Machine-learning estimates, not calculations

cubic SrHg(111) on a cubic GaP(110) substrate / ML-predicted r²SCAN+rVV10 (remark: this method failed a lab check: work of separation) / W$_{sep}$ 1.16 J/m2
hexagonal V$_2$AlC(0001) on a tetragonal PdHg(101) substrate / ML-predicted r²SCAN+rVV10 / W$_{sep}$ 3.62 J/m2
cubic Ge(111) on a rhombohedral Cs$_2$O(0001) substrate / ML-predicted r²SCAN+rVV10 / W$_{sep}$ 0.65 J/m2
monoclinic Ta$_2$Te$_3$(20$\bar{1}$) on a rhombohedral MgAl$_2$Se$_4$(0001) substrate / ML-predicted r²SCAN+rVV10 (remark: this method failed a lab check: work of separation) / W$_{sep}$ 0.22 J/m2
CuAu-type NbIr(101) on a SiO$_2$(100) (P4$_1$2$_1$2) substrate / ML-predicted r²SCAN+rVV10 (remark: this method failed a lab check: work of separation) / W$_{sep}$ 2.87 J/m2
hexagonal Ti$_2$InN(0001) on a CsCl-type TbMg(100) substrate / ML-predicted r²SCAN+rVV10 / W$_{sep}$ 3.2 J/m2
Fm-3m LaP(100) on I-43m Li3NbO4(100) / ML-predicted r²SCAN+rVV10 / W$_{sep}$ 0.57 J/m2
monoclinic ZnSiO$_3$(100) on a M-LiTa$_3$O$_8$(010) substrate / ML-predicted r²SCAN+rVV10 / W$_{sep}$ 1.43 J/m2
hexagonal SrPd$_5$(10$\bar{1}$0) on a tetragonal NaMgAs(101) substrate / ML-predicted r²SCAN+rVV10 (remark: this method failed a lab check: work of separation) / W$_{sep}$ 1.7 J/m2
Pm-3m YbIn(110) on Fm-3m VH2(110) / ML-predicted r²SCAN+rVV10 / W$_{sep}$ 2.07 J/m2
B2 NdCd(110) on a monoclinic SrNb$_2$O$_6$(010) substrate / ML-predicted r²SCAN+rVV10 (remark: this method failed a lab check: work of separation) / W$_{sep}$ 1.61 J/m2
cubic AlP(110) on a tetragonal ZnF$_2$(101) substrate / ML-predicted r²SCAN+rVV10 / W$_{sep}$ 1.52 J/m2
cubic TaIr$_3$(111) on a TiSi$_2$(001) (Fddd) substrate / ML-predicted r²SCAN+rVV10 / W$_{sep}$ 5.13 J/m2
orthorhombic PdGe(111) on a cubic CaO(100) substrate / ML-predicted r²SCAN+rVV10 (remark: this method failed a lab check: work of separation) / W$_{sep}$ 1.02 J/m2
Fm-3m PbS(110) on Pnma LaYO3(001) / ML-predicted r²SCAN+rVV10 / W$_{sep}$ 1.13 J/m2
CsCl-type ErMg(110) on a cubic Si(100) substrate / ML-predicted r²SCAN+rVV10 (remark: this method failed a lab check: work of separation) / W$_{sep}$ 2.68 J/m2